Surrogate-model predictions

crystal  theory  interfacial work of separation [J/m^2]
I41md NbAs(101) on Im-3m V(110)  ML-r²SCAN+rVV10  4
rutile IrO2(110)/trigonal PtSe2(0001) junction  ML-r²SCAN+rVV10  0.8